According to ML-r²SCAN+rVV10, MgAu (111) grown on rhombohedral MoS2 (0001) (remark: this method failed a lab check) has a work of separation of 0.69 J/m2. According to ML-r²SCAN+rVV10, NbTe4 (110) grown on AlN (10-10) (remark: this method failed a lab check) has a work of separation of 0.59 J/m2. According to ML-r²SCAN+rVV10, Fm-3m NaBr(100) on P42/mnm ZnF2(110) (remark: this method failed a lab check) has a work of separation of 0.42 J/m2. At the ML-r²SCAN+rVV10 level, C2/m AlNbO4(20-1) on Fm-3m Cu(111), fit 3 (remark: this method failed a lab check) shows a work of separation of 0.93 J/m2.